Surrogate-model predictions

| Compound | Method | Remark | Work of separation [J/m²] |
|---|---|---|---|
| I4/mcm Ta2B(001)/R-3m NaTmS2(10-14) interface | ML-r²SCAN+rVV10 | this method failed a lab check: work of separation | 2.04 |
| Fm-3m NdTe(100) on P63/mmc Ti2GaN(10-10) | ML-r²SCAN+rVV10 | - | 1.05 |
| Pm-3m TiTc(100) on Fm-3m Al(111) | ML-r²SCAN+rVV10 | - | 5.07 |
| P4/mmm CoPt(001)/P63/mmc Ta4AlC3(0001) interface | ML-r²SCAN+rVV10 | - | 5.78 |
| F-43m GaSb(110)/P-3m1 Ag2BaS2(10-11) interface | ML-r²SCAN+rVV10 | - | 0.36 |
| Fm-3m YSe(100)/P21/c Co2Al9(001) interface | ML-r²SCAN+rVV10 | - | 1.76 |
| Pb(111)/Ti2N(101) | ML-r²SCAN+rVV10 | this method has passed no lab check, and failed one on pairs that react | 1.99 |
| Fm-3m Al(100)/Fm-3m ZrC(100) interface | ML-r²SCAN+rVV10 | - | 2.24 |
| Pnma PtGe(001) on I222 Ag2BaSnSe4(010) | ML-r²SCAN+rVV10 | this method failed a lab check: work of separation | 0.75 |
| Pnma SrRuO3(100) on Aem2 Ta3S2(010) | ML-r²SCAN+rVV10 | - | 1.73 |
| Fm-3m PtSn2(110)/R-3c Ni3C(10-14) interface | ML-r²SCAN+rVV10 | - | 3.31 |
| R-3m KYS2(0001)/I4/mcm BaTe2(112) interface | ML-r²SCAN+rVV10 | - | 0.31 |